# A fitted model's guesses for known or invented materials (not simulated directly)

With ML-r²SCAN, without spin-orbit coupling, over all directions, we obtain for Nb1 O2 V1 in #194 an electron effective mass of 1.20 mₑ. Calculations on a film of hexagonal Ti(0001) on orthorhombic SrCaGe(100) with ML-r²SCAN+rVV10 with HSE06 band edges (remark: this method failed a lab check) yield a Schottky barrier Φ_n of 0.15 eV. Calculations on LaNi2GaGe in P4/nmm with ML-DFT (r2SCAN) yield a predicted band gap E_g of 0.00 eV. With an ML model of the study of a defect (r²SCAN, against HSE06's band edges), we obtain for Cd_i in cadmium telluride in #216 (remark: further charges may be stable) a defect formation energy for a midgap Fermi level, minimized over the allowed atomic chemical potentials of 0.96 eV. With ML-r²SCAN+rVV10, we obtain for the Ca3 Se2 Te1 (112) surface in #71 an ionization potential (IP) of 4.80 eV. Calculations on non-crystalline 43.9Al2O3·56.1BaO with ML-r²SCAN+rVV10 (remark: a learned potential made the glass) yield a formation energy per atom (E_form) of -3.23 eV atom⁻¹. With ML-r²SCAN with HSE06 band edges, we obtain for a film of YB2 on Cd2SeTe(001) (remark: this method failed a lab check) a Schottky barrier Φ_n of -0.10 eV. With ML-r²SCAN+rVV10, we obtain for bilayer AgSbO2 (remark: this method failed a lab check) an ideal work of separation of 0.411 J m⁻². Calculations on Ba migration by the vacancy mechanism in Ba3P6O6N8 in P-3 (charge: 2, path: the easiest) with ML-HSE06 on a learned potential's paths yield a diffusion energy barrier of 2.04 eV. With ML-DFT (r2SCAN), we obtain for the Ir4 Os1 Ta1 (001) surface in #12 a γ_surf of 2.75 J m⁻². Calculations on non-crystalline Si0.78Sr0.22O1.104N0.451 with ML-r²SCAN+rVV10 (remark: a learned potential made the glass) yield a material density of 3.07 g/cm^3. With ML-DFT (r2SCAN), we obtain for a film of PtZn on AlGaAs2(001) an energy per unit interface area of 0.73 J m⁻². Calculations on S vacancy hopping in Cd9 O2 S7 in #115 (ion charge: 3, path: the easiest) with ML-HSE06 on a learned potential's paths yield a diffusion energy barrier of 1.15 eV. With ML-hybrid DFT (HSE06), we obtain for Al1 Cu1 F5 in #2 a clamped-ion dielectric permittivity ε(∞) of 2.12. Calculations on N15 Sc13 in #143 with ML-DFT (r2SCAN) yield a mean linear CTE at 300 K of 8.6 ppm/°C. Calculations on the (1-10) surface of CaCu2(P2O7)2 in P-1 with ML-r²SCAN+U yield an ionization potential (IP) of 7.98 eV. With ML-DFT (PBEsol), we obtain for Al1 Ba1 Ru6 Si4 in #107 a formation energy from the elements of -0.54 eV atom⁻¹. Calculations on NaNbO3/K0.5Na0.5TaO3 on PrScO3(001) with an ML model of a dielectric-dependent hybrid+SOC (remark: this method failed a lab check) yield a VBO (NaNbO3 − K0.5Na0.5TaO3) of 0.21 eV. With ML-DFT (r2SCAN), we obtain for Ga1 Ge3 P2 in #12 a high-frequency dielectric constant ε_∞ (r2SCAN) of 12.5. With ML-hybrid DFT (HSE06), we obtain for Cu on Ca's site in CaGeSiO5 in C2/c (remark: further charges may be stable) an ε(0/−) − E_v of 3.39 eV. Calculations on a neutral Pt vacancy in LaPtBi2 in P4/nmm (Pt-rich) with ML-DFT (r2SCAN) yield a formation energy E_f of 0.54 eV. With ML-DFT (r2SCAN), we obtain for TaNi12Ge3 in P4/mmm a shear modulus G of 101 GPa. Calculations on the (110) surface of Nb5Pd4Se4 in I4/m with ML-DFT (r2SCAN) yield a γ_surf of 0.64 J m⁻². Calculations on the junction between In0.1875Al0.3125Ga0.5As and GaAs, coherently strained to (110)-oriented In0.625Ga0.375P with ML-HSE06+SOC (remark: this method failed a lab check) yield a CBO (GaAs − In0.1875Al0.3125Ga0.5As) of -0.23 eV.